Surrogate-model predictions

According to ML-HSE06, strontium substituting for gallium next to a missing gallium atom in zinc-blende GaAs has a binding energy (positive if they attract) (between neutral defects) of 1.41 eV.
According to ML-predicted HSE06, a chromium interstitial beside silicon replacing a germanium atom in α-quartz GeO2 has a binding energy of the pair in charge state 0 of 0.22 eV.